Surrogate-model predictions

compound  space group  case  functional  association energy (isolated defects minus complex) for B_Hf⁰ + Sn_Hf⁰ → (B_Hf-Sn_Hf)⁰ [eV]
monoclinic hafnium oxide  P2₁/c  complex formed by B at the Hf position and Sn at the Hf position  surrogate HSE06  0.25